None of the values below was calculated or measured; each is a machine-learned estimate of what the named method would yield. Some random noise has been added.

Method: surrogate DFT (r2SCAN); property: interface segregation energy (lowest-energy interface site minus semiconductor bulk site); structure: an interface between YRh5 and Si (110) containing the Ti interstitial (remark: an idealized interface); value: about -2.40 eV.
When substitutional Al on the Si site located at the SiGe (001)/Hf2Ga boundary (remark: an idealized interface) is treated with surrogate DFT (r2SCAN), the dopant segregation energy is about -0.5 eV.
Surrogate DFT (r2SCAN) predicts the dopant segregation energy (positive if the dopant prefers the semiconductor interior to every interface site) for one Ti atom in an interstitial position where WB meets Si (110) (remark: an idealized interface) to be -2.57 eV.
Estimated interfacial dopant segregation energy for the S-on-Si substitution at an interface site in the a-Hf0.9Si0.1O1.45N0.36/SiGe (001) stack (remark: an idealized interface; a learned potential made the glass) (surrogate DFT (r2SCAN)): -0.9 eV.
For Bi on a host lattice site located at the Si (111)/Yb (fcc) boundary (remark: an idealized interface), the dopant segregation energy at the surrogate DFT (r2SCAN) level of theory is -1.0 eV.
